These calculated values have been blurred a little, so none is exact.

Method: approximate r2SCAN; property: energy of the highest-lying transition state in which the impurity atom moves; structure: Pd migration by the vacancy mechanism in TiC (Fm-3m, rock-salt, on Ti's site, paired with a vacancy of Ti) (remark: The search reached its limit of time before it had tried every likely hop, so a lower path is likelier than usual; The C atoms round a vacancy of Ti can bond to each other in many ways, of which a search meets only some); value: about 4.1 eV.
The approximate PBE0 functional places the (3-/2-) CTL above the VBM for a hafnium–oxygen divacancy (V_Hf–V_O) in HfZrO4 (Pc, No. 7, alloy with ordered site occupancy) at about 5.14 eV.
The approximate r²SCAN+rVV10 with HSE06 band edges Φ_Bn for monoclinic B4C(010) contacted by cubic CoSi(100) (remark: this method failed a lab check: a barrier's change between two metals on one substrate) is 2.8 eV.
Approximate dielectric-dependent hybrid with spin–orbit coupling puts the conduction band offset E_c(β-Al0.75In0.25GaO3) − E_c(β-In0.25Ga1.75O3) for β-In0.25Ga1.75O3/β-Al0.75In0.25GaO3 on β-Ga2O3(001) at about 0.8 eV.
What does approximate HSE06 give for the partition energy E_part (in Al0.25Ga0.75As − in GaAs) of interfacial As-site Bi in the Al0.25Ga0.75As/GaAs(001) heterostructure (areal density 1.56 × 10¹⁴ cm⁻²)? about 0.03 eV.
What does approximate r²SCAN+rVV10 with HSE06 band edges give for the conduction band offset E_c(ZnPS3) − E_c(WSe2) of ZnPS3/WSe2 bilayer? about -0.08 eV.
The table lists the approximate r²SCAN with hybrid band edges valence band discontinuity (barrier for holes from GaN into Si0.6Sr0.4O1.6) for amorphous Si0.6Sr0.4O1.6 on GaN (remark: a learned potential made the glass) as about 1.63 eV.
The metastable (4-/3-) CTL above the VBM that approximate HSE06 assigns to a magnesium–tantalum defect pair (Mg_Hf–Ta_Hf) in HfZrO4 (Pc, No. 7, alloy with ordered site occupancy) is 5.73 eV.
As for Sb in place of Ge or Si at the interface of Si0.75Ge0.25 on Si(110) (0.6×10¹⁴ per cm²) (remark: the alloy is an ordered stand-in), the segregation energy relative to bulk silicon with approximate r2SCAN comes out at -0.04 eV.
For PtSe2 on BiTeI (remark: this method failed a lab check: barrier for holes), the valence band offset E_v(BiTeI) − E_v(PtSe2) expected from approximate r²SCAN+rVV10 with HSE06 band edges is -0.2 eV.
The predicted (0/1+) CTL above the VBM for O on S's site next to Re on W's site in 2H-WS2 (P63/mmc), using approximate HSE06, is about 0.7 eV.
